Machine-learning estimates, not calculations

Q: What does ML-estimated r²SCAN+rVV10 give for P-4m2 InGaAs2(100) [zincblende (110)] on I-42d CuGaSe2(101)?
A: The work of separation per unit area is 0.75 J m⁻².

Q: What does ML-estimated r²SCAN+rVV10 give for I4/mcm Hf2Si(211) on P6/mmm YCo5(10-10)?
A: The work of separation per unit area is 4.57 J m⁻².

Task: estimate the ML-estimated r²SCAN+rVV10 result for a monoclinic MoO2(010)/orthorhombic SiS2(100) junction (remark: this method failed a lab check: work of separation).
Answer: work of separation per unit area 0.28 J m⁻²

Q: What does ML-estimated r²SCAN+rVV10 give for a tetragonal V3S(100)/tetragonal MnPd(001) junction?
A: The work of separation per unit area is 3.78 J m⁻².

Task: estimate the ML-estimated r²SCAN+rVV10 result for Pb(001) bonded to TiAl-terminated antiperovskite-structured Ti3AlN(111) (remark: this method has passed no lab check, and failed one on pairs that react).
Answer: interface separation energy 1.92 J m⁻²

Q: What does ML-estimated r²SCAN+rVV10 give for Pm-3m TiIr3(110) on P21/c SrNb2O6(010) (remark: this method failed a lab check: work of separation)?
A: The work of separation per unit area is 1.66 J m⁻².

Q: What does ML-estimated r²SCAN+rVV10 give for Fd-3m LuIr2(100) on P-1 HfZrO4(001) [baddeleyite (001)] (remark: this method failed a lab check: work of separation)?
A: The work of separation per unit area is 2.46 J m⁻².

Q: What does ML-estimated r²SCAN+rVV10 give for a hexagonal BaAg5(10-10)/cubic TmN(100) junction (remark: this method failed a lab check: work of separation)?
A: The work of separation per unit area is 1.01 J m⁻².

Q: What does ML-estimated r²SCAN+rVV10 give for a cubic Ag(111)/trigonal TiS2(0001) junction (remark: this method failed a lab check: work of separation)?
A: The work of separation per unit area is 1.18 J m⁻².

Task: estimate the ML-estimated r²SCAN+rVV10 result for a tetragonal MnPt(101)/cubic CoSi2(110) junction.
Answer: work of separation per unit area 3.54 J m⁻²

Task: estimate the ML-estimated r²SCAN+rVV10 result for a tetragonal MnAl(001)/cubic MgCu2(110) junction.
Answer: work of separation per unit area 3.05 J m⁻²

Q: What does ML-estimated r²SCAN+rVV10 give for La(001) bonded to orthorhombic perovskite-structured CaZrO3(001) (remark: this method failed a lab check: a work of adhesion's change between two substrates)?
A: The interface separation energy is 1.37 J m⁻².

Task: estimate the ML-estimated r²SCAN+rVV10 result for a hexagonal Hf3Al3C5(0001)/hexagonal LaGa2(0001) junction.
Answer: work of separation per unit area 2.62 J m⁻²

Q: What does ML-estimated r²SCAN+rVV10 give for a cubic YSb(100)/cubic BaS(100) junction (remark: this method failed a lab check: work of separation)?
A: The work of separation per unit area is 1.04 J m⁻².

Q: What does ML-estimated r²SCAN+rVV10 give for I4/mmm In(110) on C2/c BiO2(11-1) (remark: this method failed a lab check: work of separation)?
A: The work of separation per unit area is 2.49 J m⁻².

Task: estimate the ML-estimated r²SCAN+rVV10 result for a hexagonal TaSi2(0001)/trigonal CaZn2P2(0001) junction (remark: this method failed a lab check: work of separation).
Answer: work of separation per unit area 1.67 J m⁻²

Q: What does ML-estimated r²SCAN+rVV10 give for P6/mmm LaGa2(0001) on I222 Ag2BaSnSe4(010) (remark: this method failed a lab check: work of separation)?
A: The work of separation per unit area is 2.53 J m⁻².

Task: estimate the ML-estimated r²SCAN+rVV10 result for a tetragonal Ta2Si(101)/cubic NdS(100) junction.
Answer: work of separation per unit area 1.92 J m⁻²

Q: What does ML-estimated r²SCAN+rVV10 give for a trigonal GeO2(10-10)/cubic K2SiF6(111) junction?
A: The work of separation per unit area is 0.55 J m⁻².

Q: What does ML-estimated r²SCAN+rVV10 give for Al(001) bonded to FeB-structured TiSi(110) (remark: this method has passed no lab check, and failed one on pairs that react)?
A: The interface separation energy is 2.21 J m⁻².

Q: What does ML-estimated r²SCAN+rVV10 give for Hf(0001) bonded to C(001) (diamond type) (remark: this method failed its lab check)?
A: The interface separation energy is 4.61 J m⁻².

Task: estimate the ML-estimated r²SCAN+rVV10 result for Fmmm Rb2P3(111) on Fm-3m MgO(100).
Answer: work of separation per unit area 0.38 J m⁻²

Task: estimate the ML-estimated r²SCAN+rVV10 result for Nb(110) bonded to MnP-structured PtSi(111) (remark: this method has passed no lab check, and failed one on pairs that react).
Answer: interface separation energy 3.85 J m⁻²

Task: estimate the ML-estimated r²SCAN+rVV10 result for P-3m1 Ta2C(01-11) on P63/mmc Ti2AlN(10-10).
Answer: work of separation per unit area 2.21 J m⁻²

Q: What does ML-estimated r²SCAN+rVV10 give for Fm-3m YH2(111) on P63/mmc Ti2AlC(0001)?
A: The work of separation per unit area is 2.33 J m⁻².

Q: What does ML-estimated r²SCAN+rVV10 give for a tetragonal PaAs2(001)/cubic Al(100) junction?
A: The work of separation per unit area is 1.35 J m⁻².

Task: estimate the ML-estimated r²SCAN+rVV10 result for Nb(110) bonded to rhombohedral oxyfluoride-structured YOF(0001) (remark: this method failed a lab check: a work of adhesion's change between two substrates).
Answer: interface separation energy 0.65 J m⁻²

Task: estimate the ML-estimated r²SCAN+rVV10 result for R-3c PrAlO3(0001) on Pnma BaI2(001).
Answer: work of separation per unit area 0.8 J m⁻²

Q: What does ML-estimated r²SCAN+rVV10 give for an orthorhombic BeSiN2(010)/rhombohedral AlF3(11-20) junction?
A: The work of separation per unit area is 1.5 J m⁻².

Task: estimate the ML-estimated r²SCAN+rVV10 result for a cubic V3Ge(100)/trigonal GeO2(10-11) junction (remark: this method failed a lab check: work of separation).
Answer: work of separation per unit area 2.87 J m⁻²

Task: estimate the ML-estimated r²SCAN+rVV10 result for a cubic ScPd3(111)/cubic CdTe(111)B junction (remark: this method failed a lab check: work of separation).
Answer: work of separation per unit area 1.58 J m⁻²

Task: estimate the ML-estimated r²SCAN+rVV10 result for a trigonal Rb2PtC2(10-10)/tetragonal WO3(001) junction.
Answer: work of separation per unit area 0.83 J m⁻²